At the ML-r²SCAN level, CaRu2Si2 (I4/mmm) shows a density of states at the Fermi level of 0.31 per eV per atom.